Ga2AsP (001)–LaS interface by ML-r2SCAN → interface energy 0.4 J/m²
BeTe (110)–AuSn interface by ML-r2SCAN → interface energy 0.7 J/m²